{"compound": "Cs₆K₄Mg₆SbF₂₇", "space_group": "#16", "method": "ML-r2SCAN meta-GGA", "transverse acoustic velocity [km s⁻¹]": 2.41}
{"compound": "CrW₃O₈", "space_group": "#1", "method": "ML-r2SCAN+U", "transverse acoustic velocity [km s⁻¹]": 3.36}
{"compound": "MgRhAl", "space_group": "#62", "method": "ML-r2SCAN meta-GGA", "transverse acoustic velocity [km s⁻¹]": 2.63}
{"compound": "Sc₂TiFe₂", "space_group": "#65", "method": "ML-r2SCAN meta-GGA", "transverse acoustic velocity [km s⁻¹]": 2.56}
{"compound": "SrNiMg₂", "space_group": "#63", "method": "ML-r2SCAN meta-GGA", "transverse acoustic velocity [km s⁻¹]": 2.47}
{"compound": "Sc2AuGe", "space_group": "P21/m", "method": "ML-r2SCAN meta-GGA", "transverse acoustic velocity [km s⁻¹]": 2.48}
{"compound": "Ni4GaSi7", "space_group": "I41/a", "method": "ML-r2SCAN meta-GGA", "transverse acoustic velocity [km s⁻¹]": 3.63}
{"compound": "Pr₇PBr₁₂", "space_group": "#148", "method": "ML-r2SCAN+rVV10", "transverse acoustic velocity [km s⁻¹]": 1.67}
{"compound": "CdH₄TeO₆", "space_group": "#14", "method": "ML-r2SCAN+rVV10", "transverse acoustic velocity [km s⁻¹]": 2.36}
{"compound": "La₄PdAg₅", "space_group": "#123", "method": "ML-r2SCAN meta-GGA", "transverse acoustic velocity [km s⁻¹]": 1.38}
{"compound": "SrHBr", "space_group": "#129", "method": "ML-r2SCAN meta-GGA", "transverse acoustic velocity [km s⁻¹]": 2.27}
{"compound": "La2PdSb2", "space_group": "I4/m", "method": "ML-r2SCAN+rVV10", "transverse acoustic velocity [km s⁻¹]": 2.12}
{"compound": "Li3Cu2F7", "space_group": "I4/mmm", "method": "ML-r2SCAN meta-GGA", "transverse acoustic velocity [km s⁻¹]": 2.85}
{"compound": "ZrNb₃Cr₈", "space_group": "#160", "method": "ML-r2SCAN meta-GGA", "transverse acoustic velocity [km s⁻¹]": 3.01}
{"compound": "Co3B7O13I", "space_group": "P-6m2", "method": "ML-r2SCAN+U", "transverse acoustic velocity [km s⁻¹]": 4.70}
{"compound": "Ca2MgRhO6", "space_group": "C2/m", "method": "ML-r2SCAN meta-GGA", "transverse acoustic velocity [km s⁻¹]": 3.64}
{"compound": "Cu₂MoS₄", "space_group": "#111", "method": "ML-r2SCAN+rVV10", "transverse acoustic velocity [km s⁻¹]": 2.21}
{"compound": "CuMnCr2O6", "space_group": "R3", "method": "ML-r2SCAN+U", "transverse acoustic velocity [km s⁻¹]": 3.90}
{"compound": "Rh₂CuSb", "space_group": "#139", "method": "ML-r2SCAN meta-GGA", "transverse acoustic velocity [km s⁻¹]": 2.49}
{"compound": "MgCu₂In₅", "space_group": "#12", "method": "ML-r2SCAN meta-GGA", "transverse acoustic velocity [km s⁻¹]": 1.61}
{"compound": "Ti₈FeZn₃", "space_group": "#123", "method": "ML-r2SCAN meta-GGA", "transverse acoustic velocity [km s⁻¹]": 3.35}
{"compound": "MgCdSnBiAs₂", "space_group": "#156", "method": "ML-r2SCAN+rVV10", "transverse acoustic velocity [km s⁻¹]": 1.66}
{"compound": "AgCo₃C", "space_group": "#97", "method": "ML-r2SCAN meta-GGA", "transverse acoustic velocity [km s⁻¹]": 2.89}
{"compound": "Mn₄Cu₃Ag", "space_group": "#25", "method": "ML-r2SCAN meta-GGA", "transverse acoustic velocity [km s⁻¹]": 2.38}
{"compound": "Ba₂MoO₄", "space_group": "#61", "method": "ML-r2SCAN+U", "transverse acoustic velocity [km s⁻¹]": 2.72}
{"compound": "Nb₄IrPd₃", "space_group": "#123", "method": "ML-r2SCAN meta-GGA", "transverse acoustic velocity [km s⁻¹]": 2.75}
{"compound": "MnNi10AgSe2", "space_group": "Cmmm", "method": "ML-r2SCAN meta-GGA", "transverse acoustic velocity [km s⁻¹]": 2.60}
{"compound": "Mg₁₂InGa₃", "space_group": "#82", "method": "ML-r2SCAN meta-GGA", "transverse acoustic velocity [km s⁻¹]": 2.61}
{"compound": "AuRuCo2", "space_group": "P4/mmm", "method": "ML-r2SCAN meta-GGA", "transverse acoustic velocity [km s⁻¹]": 2.42}
{"compound": "ZnLa₂O₄", "space_group": "#74", "method": "ML-r2SCAN meta-GGA", "transverse acoustic velocity [km s⁻¹]": 2.71}
{"compound": "TiSnO₄", "space_group": "#29", "method": "ML-r2SCAN meta-GGA", "transverse acoustic velocity [km s⁻¹]": 4.08}
{"compound": "Cu₂S₃O₆", "space_group": "#2", "method": "ML-r2SCAN+rVV10", "transverse acoustic velocity [km s⁻¹]": 1.85}